## Si2Ge4Sb6Se21 [P-1]
ML-HSE results
estimated band gap: 1.9 eV

## KRb3(SeH)2I2 [P-1]
ML-HSE results
estimated band gap: 4.1 eV